# Approximate values from a learned model for materials that may not exist

We ran ML-r2SCAN+rVV10 on R-3m Cs2O(10-14) on P4/nmm PrOBr(001) (remark: this method failed a lab check) and found that its work of separation is 0.20 J m-2.
When a film of Cs2GeF6(111) (Fm-3m) on SnS2(0001) (P-3m1) is calculated with ML-r2SCAN+rVV10 (remark: this method failed a lab check), the work of separation is 0.19 J m-2.
When a film of LaInO3(001) (Pnma) on KHoS2(10-14) (R-3m), lattice match 2 is calculated with ML-r2SCAN+rVV10 (remark: this method failed a lab check), the work of separation is 0.95 J m-2.
We ran ML-r2SCAN+rVV10 on P-4m2 AlInP2(112) [zincblende (110)] on Pm-3m BaGeO3(110), fit 2 (remark: this method failed a lab check) and found that its work of separation is 1.52 J m-2.
We ran ML-r2SCAN+rVV10 on a film of NbAs2(10-1) (C2/m) on Se(10-10) (P3121) (remark: this method failed a lab check) and found that its work of separation is 0.46 J m-2.
When P6/mmm ScB2(11-20) on P-3m1 Ba3MgNb2O9(01-11) is calculated with ML-r2SCAN+rVV10 (remark: this method failed a lab check), the work of separation is 2.30 J m-2.
When a film of NdGa2(0001) (P6/mmm) on AgInS2(101) (I-42d) is calculated with ML-r2SCAN+rVV10 (remark: this method failed a lab check), the work of separation is 2.52 J m-2.
We ran ML-r2SCAN+rVV10 on I4/m Nb4N5(100) on P3121 Te(10-10) (remark: this method failed a lab check) and found that its work of separation is 1.36 J m-2.
When a film of Co2AlSi2(0001) (P-3m1) on Al2O3(100) (C2/m) is calculated with ML-r2SCAN+rVV10 (remark: this method failed a lab check), the work of separation is 0.49 J m-2.
We ran ML-r2SCAN+rVV10 on P63mc MoN(10-10) on Pm-3m SrMg(100) (remark: this method failed a lab check) and found that its work of separation is 2.43 J m-2.
We ran ML-r2SCAN+rVV10 on a film of SrTl(110) (Pm-3m) on BAs(110) (F-43m), lattice match 2 (remark: this method failed a lab check) and found that its work of separation is 1.42 J m-2.
When a film of SrRuO3(010) (Pnma) on Ba2PbO4(001) (I4/mmm) is calculated with ML-r2SCAN+rVV10 (remark: this method failed a lab check), the work of separation is 2.92 J m-2.